Machine-learning estimates, not calculations

Formula; Method; Work of separation W_sep [J m-2]
tetragonal SrTiN2(001)/half-Heusler YPtSb(110) interface; ML-predicted r2SCAN+rVV10; 0.87